Within ML-r²SCAN, RuSb on InGaP2(110) is found to have an interface energy of 0.51 J/m².